{"compound": "Si₁₋ₓGeₓ (x = 0.90625)/Si₁₋ₓGeₓ (x = 0.0625) heterojunction, (001) orientation, at the in-plane lattice constant of Si₀.₇₅Ge₀.₂₅", "method": "ML-HSE06 + SOC", "remark": "this method failed a lab check", "barrier height for holes going from Si₀.₀₉₃₇₅Ge₀.₉₀₆₂₅ to Si₀.₉₃₇₅Ge₀.₀₆₂₅ [eV]": 0.80}
{"compound": "Sc₂SiAs", "space_group": "R-3m", "system": "(10-11) slab", "method": "ML-DFT (r2SCAN)", "work function [eV]": 3.51}